# Surrogate-model predictions (not calculations)

With ML-r2SCAN meta-GGA, we obtain for Yb3Sc8Ag3Sb9 (space group Pnma, No. 62) a reflectance at a wavelength of 550 nm of 42.8 %.